Predictions of a model fitted to DFT for known or invented materials (not first-principles results)

rhombohedral HfNiTe3 (No. 148) by ML-r²SCAN (remark: without LO-TO splitting) → top zone-centre optical mode 195 cm⁻¹